Output of a DFT surrogate for known or invented materials.

- CuTeSCl (Ibam, orthorhombic): ML-r²SCAN effective mass of a hole (m*$_{h}$) 1.7 mₑ
- C$_{7}$H$_{6}$FNS (P-1, triclinic): ML-r2SCAN+rVV10 effective mass of a hole (m*$_{h}$) 7 mₑ
- Si2O(PO4)2 (P1): ML-r2SCAN+rVV10 effective mass of a hole (m*$_{h}$) 6 mₑ
- K2Pu2O7 (C2/c): ML-r²SCAN effective mass of a hole (m*$_{h}$) 5 mₑ
- Ni$_{2}$GeBr$_{4}$OF$_{2}$ (P1, triclinic): ML-r2SCAN+U effective mass of a hole (m*$_{h}$) 2.3 mₑ
- ZrYF$_{7}$ (P2$_{1}$, monoclinic): ML-r²SCAN effective mass of a hole (m*$_{h}$) 21 mₑ
- K$_{2}$Cd$_{2}$P$_{2}$O$_{7}$F$_{2}$ (Pbcn, orthorhombic): ML-r2SCAN+U effective mass of a hole (m*$_{h}$) 5 mₑ
- RbAgBaBr4 (P21/m): ML-r2SCAN+rVV10 effective mass of a hole (m*$_{h}$) 1.5 mₑ
- AuCaScTe$_{3}$ (Pnma, orthorhombic): ML-r2SCAN+rVV10 effective mass of a hole (m*$_{h}$) 0.4 mₑ
- K$_{6}$SeS$_{2}$ (Immm, orthorhombic): ML-r2SCAN+rVV10 effective mass of a hole (m*$_{h}$) 10 mₑ
- Sr9Al6Sb4As8 (P3c1): ML-r²SCAN effective mass of a hole (m*$_{h}$) 0.4 mₑ
- Tm$_{7}$P$_{3}$S$_{6}$ (P-31m, trigonal): ML-r²SCAN effective mass of a hole (m*$_{h}$) 0.6 mₑ
- Pb$_{3}$In$_{9}$Na$_{13}$O$_{28}$ (P-1, triclinic): ML-r²SCAN effective mass of a hole (m*$_{h}$) 7 mₑ
- NaPuH2Br8 (P-1): ML-r2SCAN+rVV10 effective mass of a hole (m*$_{h}$) 5 mₑ
- AuSb$_{2}$F$_{12}$ (P4, tetragonal): ML-r2SCAN+rVV10 effective mass of a hole (m*$_{h}$) 24 mₑ
- CrLiPO$_{4}$ (P2$_{1}$/m, monoclinic): ML-r2SCAN+U effective mass of a hole (m*$_{h}$) 12 mₑ
- Sn$_{4}$NdLa$_{3}$O$_{14}$ (Ima2, orthorhombic): ML-r²SCAN effective mass of a hole (m*$_{h}$) 2.5 mₑ
- SnCa$_{4}$S$_{5}$ (I4/mmm, tetragonal): ML-r²SCAN effective mass of a hole (m*$_{h}$) 0.14 mₑ
- LaGaOC (C2/c, monoclinic): ML-r²SCAN effective mass of a hole (m*$_{h}$) 0.9 mₑ
- Li3Ca2SbO6 (C2/m): ML-r2SCAN, averaged at 300 K, over all directions avg. m$_{h}$* 2.8 mₑ
- Pd$_{4}$ZrV$_{2}$Sb$_{4}$ (I-42m, tetragonal): ML-r²SCAN effective mass of a hole (m*$_{h}$) 1.4 mₑ
- In$_{2}$Li$_{2}$Te$_{3}$Se (R-3, rhombohedral): ML-r2SCAN+rVV10 effective mass of a hole (m*$_{h}$) 0.9 mₑ
- K3Na3Nb2Te8 (P21): ML-r²SCAN effective mass of a hole (m*$_{h}$) 1.6 mₑ
- VN$_{2}$O$_{7}$ (Cc, monoclinic): ML-r2SCAN+U effective mass of a hole (m*$_{h}$) 14 mₑ
- CeFr$_{3}$SeO$_{5}$F$_{3}$ (I4/mcm, tetragonal): ML-r²SCAN effective mass of a hole (m*$_{h}$) 4 mₑ
- Bi$_{14}$Sr$_{28}$BaSb$_{2}$S$_{11}$ (I4/mmm, tetragonal): ML-r2SCAN+rVV10 effective mass of a hole (m*$_{h}$) 0.5 mₑ
- NaMn(SeCN)3·3H2O (P-3): ML-r2SCAN+rVV10 effective mass of a hole (m*$_{h}$) 5 mₑ
- Ag$_{9}$Np$_{4}$Na$_{3}$Ge$_{8}$S$_{24}$ (P-1, triclinic): ML-r²SCAN effective mass of a hole (m*$_{h}$) 6 mₑ
- Rb2MoCl6 (C2/m): ML-r2SCAN+U+rVV10 effective mass of a hole (m*$_{h}$) 4 mₑ
- CaBa$_{3}$As$_{2}$Br$_{2}$ (Cm, monoclinic): ML-r2SCAN+rVV10 effective mass of a hole (m*$_{h}$) 4 mₑ
- CrAl$_{19}$O$_{30}$ (P1, triclinic): ML-r2SCAN+U effective mass of a hole (m*$_{h}$) 18 mₑ
- yttrium tungstate (C2/c, monoclinic): ML-r²SCAN effective mass of a hole (m*$_{h}$) 6 mₑ